formula	symmetry	case	functional	remark	result
Cd2PbS4	Ama2	substitutional Au impurity at the Pb site (Au_{Pb}), in the growth that favours it most	ML-r²SCAN+rVV10 with HSE06 band edges	further charges may be stable	midgap formation energy 1.46 eV
amorphous Ge0.6Mg0.4O1.6 on monolayer WS2	-	-	ML-r²SCAN with hybrid band edges	a learned potential made the glass; this method failed a lab check	conduction band offset (Ge0.6Mg0.4O1.6 minus WS2) 0.90 eV
Nb2Se3(10-1) [P21/m]/BaS(100) [Fm-3m] Schottky contact	-	-	ML-r²SCAN+rVV10 with HSE06 band edges	this method failed a lab check	n-type Schottky barrier 2.07 eV
Ti19S20	Cm	-	ML-r²SCAN+rVV10	-	shear modulus G 92 GPa
Hf–W metallic glass (59 at.% Hf and 41 at.% W, ρ = 2.836 g/cm³)	-	-	ML-r²SCAN+rVV10	a learned potential made the glass	Young modulus 156 GPa
Ca2ZnSb2	Pbcm	-	ML-r²SCAN+rVV10	-	me* 0.38 mₑ
Zr8Ti16Ga3N12	C2	-	ML-r2SCAN	-	bulk modulus 187 GPa
Sc3PdPt2	R-3	(11-23) surface	ML-r2SCAN	-	surface energy per unit area 1.39 J/m^2
Cs2K2CdSb2	R-3m	-	ML-r²SCAN and r²SCAN+rVV10	-	low-frequency dielectric constant 8.4
a-Al0.63La0.24Hf0.13Ox	-	-	ML-r²SCAN+rVV10	a learned potential made the glass	density ρ 5.02 g cm⁻³
NaSbSeS	Cc	-	ML-r2SCAN	-	ion-clamped dielectric constant (r²SCAN) 7.97
(1 1 1)-oriented potassium selenide surface	Fm-3m	from the bulk band edges	ML-HSE06	-	ionization energy 3.83 eV
FeGe4P4	P1	-	ML-GW (G0W0 from r²SCAN)	-	estimated band gap 1.25 eV
crystalline Hf3YN4 on amorphous Al2O3 with 4.5 O/nm² between them	-	-	ML-r2SCAN	a learned potential made the glass	unrelaxed work of separation 4.56 J/m^2
Ru(0001)–1L-SnS interface	-	-	ML-r²SCAN+rVV10 with HSE06 band edges	this method failed a lab check	n-type Schottky barrier 0.82 eV
VRh3In2	P4/mmm	-	ML-r2SCAN	-	ΔEf -0.45 eV per atom
TiIr3 on AlGaAs2(110)	-	-	ML-r2SCAN	-	specific interface energy γi 0.78 J/m^2
a-Ta0.33Ti0.3B0.21Si0.16Ox	-	-	ML-r2SCAN	a learned potential made the glass	DC dielectric constant 13.0
HfPdSn(110) [F-43m]/CdF2(110) [Fm-3m] interface	-	-	ML-r²SCAN+rVV10	this method failed a lab check	work of interfacial separation 2.31 J/m^2
Ga0.875Al0.125As/ZnSe0.625S0.375 on GaAs(110)	-	-	ML-HSE06 with spin–orbit coupling	this method failed a lab check	valence band offset ΔEv (positive if lower in ZnS0.375Se0.625) 1.05 eV
a-Si0.47Sr0.43Ti0.1Ox	-	-	ML-HSE06	a learned potential made the glass	estimated bandgap with tail states 4.75 eV
HfTaMo2C4	R-3m	-	ML-r²SCAN+rVV10	-	shear modulus G 213 GPa
HfSi2 on SiGe(110)	-	-	ML-r2SCAN	-	specific interface energy γi 1.24 J/m^2
a-Ge–As–Se (31 at.% Ge, 32 at.% As and 37 at.% Se)	-	-	ML-r²SCAN with HSE06's shift	a learned potential made the glass; this method failed a lab check	estimated Tauc gap energy ET 0.98 eV
WC(10-10) [P-6m2]/SnF3(100) [Fm-3m] Schottky contact	-	-	ML-r²SCAN+rVV10 with HSE06 band edges	this method failed a lab check	n-type Schottky barrier 1.82 eV
a-Ge–Sb–Te–S (23 at.% Ge, 8 at.% Sb, 31 at.% Te and 38 at.% S)	-	-	ML-r²SCAN+rVV10	a learned potential made the glass	density ρ 4.23 g cm⁻³
In0.5625Al0.4375As0.875Sb0.125/Al0.8125In0.1875P on InP(001)	-	-	ML-HSE06 with spin–orbit coupling	this method failed a lab check	valence band offset ΔEv (positive if lower in In0.1875Al0.8125P) 0.57 eV
La2CaHfO6	P21/c	-	ML-r2SCAN	-	high-frequency dielectric constant 4.24
Li2BeI4	I-42m	-	ML-r²SCAN+rVV10	-	ΔEf -1.05 eV per atom
a-Ti0.52Zr0.41Lu0.07Ox	-	-	ML-r²SCAN with HSE06's shift	a learned potential made the glass; this method failed a lab check	estimated Tauc gap energy ET 4.22 eV
AgGeAsS	Pm	-	ML-r²SCAN+rVV10	-	bulk modulus 61 GPa
CaMg3Sc3N7	I4/mmm	-	ML-r2SCAN	-	resistivity ρ at 300 K 44.6 uOhm cm